Estimated by a model fitted to DFT

Formula & Symmetry & System & Theory & Remark & Transition level above valence band (+1/0) [eV] \\
\hline
wurtzite GaN & P63mc & Be on Ga's site next to interstitial Cr & estimated HSE06 & shallow levels aren't counted & 2.41 \\